Surrogate-model predictions

estimated r2SCAN+rVV10 run on Al(001) deposited on FeB-structured TiSi(110) (remark: this method has passed no lab check, and failed one on pairs that react) finished: work of separation (WoS) = 2.21 J m-2
estimated r2SCAN+rVV10 run on Pnnm CuSe2(010) on P-6m2 GaSe(0001) (remark: this method failed a lab check: work of separation) finished: work of interfacial separation = 0.24 J m-2
estimated r2SCAN+rVV10 run on TiC(100) (Fm3̄m) on HfSiO₄(110) (I4₁/amd) (remark: this method failed a lab check: work of separation) finished: work of interfacial separation = 0.89 J m-2
estimated r2SCAN+rVV10 run on Cu(111) (Fm3̄m) on OsP₂(010) (Pnnm) (remark: this method failed a lab check: work of separation) finished: work of interfacial separation = 2.7 J m-2
estimated r2SCAN+rVV10 run on HfH₂(101) (I4/mmm) on LaRu₂(100) (Fd3̄m) finished: work of interfacial separation = 2.77 J m-2
estimated r2SCAN+rVV10 run on P-4m2 AlInAs2(100) [zincblende (110)] on P3221 SiO2(10-11) finished: work of interfacial separation = 1.52 J m-2
estimated r2SCAN+rVV10 run on TaNi₃(001) (Pmmn) on YSF(0001) (P6₃/mmc) (remark: this method failed a lab check: work of separation) finished: work of interfacial separation = 0.71 J m-2
estimated r2SCAN+rVV10 run on ScPt₃(100) (Pm3̄m) on NbIr(101) (P4/mmm) finished: work of interfacial separation = 4.48 J m-2